Surrogate-model predictions

When a cubic TiN(100)/hexagonal WC(10-11) junction is calculated with ML-predicted r2SCAN+rVV10, the work of separation is 2.78 J/m².